Rough figures, taken from calculations and perturbed at random.

The approximate r2SCAN meta-GGA number for the migration barrier for 3D diffusion of migration of the S interstitial in garnet Y3Al5O12 (+2 charge state) is 1.6 eV.
For the ideal work of separation (W_sep) of the Ta3B2(100)/Ag2GeS3(110) interface (remark: this method failed a lab check: work of separation), approximate r2SCAN+rVV10 yields 3.5 J m⁻².
Question: For vanadium migration by the vacancy mechanism in Ag (Fm-3m, fcc, on Ag's site, paired with a vacancy of Ag), what is the diffusion activation energy in approximate r2SCAN meta-GGA? Answer: 1.27 eV.
Turning to Al on a GaSb(110) substrate (remark: this method failed a lab check: a barrier's change between two contacts on one III–V crystal; this method failed a lab check: a barrier's change between two nitrides or other such compounds on Si or Ge), the approximate r2SCAN with HSE06 band edges Φ_Bp amounts to -0.3 eV.
The value we adopt for the approximate r2SCAN meta-GGA work of separation W_sep without relaxation of the largely disordered HfNi/a-HfO2 interface, interfacial oxygen 7 nm⁻² (remark: a learned potential made the glass) is about 4.63 J m⁻².
According to approximate r2SCAN+rVV10, the ideal work of separation (unrelaxed) for a Pt(110) contact to single-layer ZrS3 (remark: the sheet didn't stay whole) equals 2.38 J m⁻².
Next is the (Hf_Ga + Va_O) complex in monoclinic gallia (remark: at or just beyond a band edge in HSE06), where approximate HSE06 hybrid DFT puts the charge-state transition level (+1/0) under the CBM at about -0.2 eV.
Modelling a Bi(01-12) contact to single-layer WSe2 with approximate r2SCAN+rVV10, one finds that the ideal work of separation (unrelaxed) is 0.60 J m⁻².
As for N migration by the vacancy mechanism in LaAlO3 (R-3c, rhombohedral, on O's site, paired with a vacancy of O, charge +1), the highest solute-jump saddle-point energy E_sp with approximate r2SCAN meta-GGA comes out at about 1.27 eV.
Method: approximate HSE06 hybrid DFT; property: complex binding energy (positive if bound) for neutral defects; structure: the (Fe_Ga + Hf_Ga) complex in β-gallia (C2/m); value: about 0.94 eV.
As for Cu as an interstitial at the interface of Al0.5Ga0.5As on GaAs(001) (0.78×10¹⁴ per cm²), the energy of segregation to the interface from within Al0.5Ga0.5As with approximate r2SCAN meta-GGA comes out at 0.03 eV.
What does approximate HSE06 hybrid DFT give for the highest solute-jump saddle-point energy E_sp of diffusion of the F_O-Va_O complex in θ-aluminium oxide (+3 charge state) (remark: The guest and the vacancy have formal charges of one sign, so they may repel, and be kept together only by the definition)? 1.78 eV.
The approximate r2SCAN+rVV10 ideal work of separation (unrelaxed) for an Ag(100) contact to single-layer PdSe2 is about 1.27 J m⁻².
[approximate r2SCAN meta-GGA] The grain boundary segregation free energy for Li in Al at 800 K is -0.28 eV.
Approximate PBE0 | the (La_Al + Va_O) complex in α-aluminium oxide (R-3c) | charge-state transition level (−1/−2) referenced to the VBM | 8.55 eV
